## Ir(001) on Sr2TiO4(001) (K2NiF4 structure)
ML-r2SCAN+rVV10 with HSE06 band edges results
electron barrier: 0.70 eV